Estimates for ideal, clean interfaces

* AlInN2(010) (Pmc2_1) [wurtzite (10-10)] with a ZrRh3(111) (Pm-3m) overlayer: ML-estimated r2SCAN+rVV10 (remark: this method failed a lab check: work of separation) work of interfacial separation 2.87 J m-2
* Pmc21 AlGaN2(110) [wurtzite (10-10)] on Fddd Ag2SeO4(001): ML-estimated r2SCAN+rVV10 work of interfacial separation 2.09 J m-2
* TiN(001)/YOF(0001): ML-estimated r2SCAN+rVV10 (remark: this method failed a lab check: a work of adhesion's change between two substrates) work of separation (WoS) 0.57 J m-2
* Fd-3m TiW(110) [bcc (110)] on P42/nmc HgI2(001): ML-estimated r2SCAN+rVV10 (remark: this method failed a lab check: work of separation) work of interfacial separation 1.88 J m-2